Estimates, from a fitted model

# ML-estimated heat conductivity [W/(cm K)]; ML-estimated heat of formation [eV atom⁻¹]
Er2 Fe2 S5: 0.017 -1.51
Sr2TaZr9N15: 0.042 -1.69
Co1 S1 Y1: 0.047 -1.30
Ga1.94Al0.06O3: 0.09 -2.30
Mo1 O8 Pr1 Re1: 0.017 -2.29
B2 O6 Sr2 Zn1 [#29]: 0.021 -2.89
NaH₀.₇₉F₀.₂₁: 0.044 -0.82
F6 Ir1 Li2: 0.026 -2.36